Surrogate-model predictions

When Cmcm YGe3(010) on Im-3m Ta(111) is calculated with ML-estimated r²SCAN+rVV10, the work of separation is 4.5 J/m². We ran ML-estimated r²SCAN+rVV10 on RbLaO2 (0001) deposited on SrH2 (001) and found that its work of separation is 0.3 J/m².